{"formula": "CaCd2HgP8", "sg": "P21", "xc": "ML-HSEsol", "remark": "without LO-TO splitting", "maximum zone-center phonon frequency (no LO-TO splitting) [1/cm]": 483}
{"formula": "TbH₃PdS₃O₂", "sg": "P-1, #2", "xc": "ML-r2SCAN meta-GGA", "electron band mass [mₑ]": 0.85}